Calculated results with some random noise added

| crystal | space group | system | theory | E_m (3D) [eV] |
|---|---|---|---|---|
| cubic aluminum arsenide | F-43m, no. 216 | diffusion of interstitial P, zinc-blende, charge state +1 | approximate DFT-r2SCAN | 0.71 |